Learned estimates of DFT results for materials that may not exist:

[ML-HSE] Au5ZnP (space group P4/mmm): predicted electronic band gap = 0.0 eV